Estimated by a model fitted to DFT

[ML-estimated HSE06] monoclinic HfO2, Nb_Hf-Se_O complex (remark: shallow levels aren't counted): 0/-1 thermodynamic level (from VBM) = 4.3 eV
[ML-predicted HSE06] crystalline InGaZnO4, with Ga and Zn ordered in rows, complex of substitutional Ba on the Zn site and the Ag_Ga substitutional defect at nearest-neighbour separation (remark: shallow levels aren't counted): ε(0/-1) − E_V = 1.09 eV
[ML-HSE06] silicon, In-on-Si substitution as a nearest neighbour of the Pd-on-Si substitution: reaction energy gain for In_Si(-1) + Pd_Si(+1) → In_Si–Pd_Si(0) = 0.99 eV
[ML-HSE06] 4H-SiC, Al on C's site next to Al on C's site (remark: shallow levels aren't counted): transition level above valence band (+2/+1) = 0.66 eV
[ML-estimated HSE06] c-In2O3, Re on In's site next to Sn on In's site: binding energy (positive if they attract) (between neutral defects) = -0.27 eV
[surrogate HSE06] wurtzite AlN (space group P63mc), K_Al substitutional defect immediately neighbouring Ba at a site normally held by Al (remark: shallow levels aren't counted): ε(+1/0) − E_V = 1.34 eV
[surrogate HSE06] zinc-blende SiGe, nearest-neighbour pair of Li at an interstitial site and substitutional Cd on the Si site, an ordered alloy: E_B (neutral) = 1.51 eV
[ML-estimated HSE06] alpha-Al2O3 (space group R-3c), C_O-Fe_i complex: pair binding energy for a Fermi level at the conduction band's bottom = 0.85 eV